Predictions of a model fitted to DFT (not first-principles results):

## amorphous gallium-tellurium (14 at.% Ga and 86 at.% Te)
ML-r²SCAN with HSE06's shift results
remark: a learned potential made the glass; this method failed a lab check
predicted Tauc gap: 0.60 eV

## a-Sn-Zn-Ge-O (cation ratio Sn:Zn:Ge = 67:18:15)
ML-r²SCAN with HSE06's shift results
remark: a learned potential made the glass; this method failed a lab check
predicted Tauc gap: 2.34 eV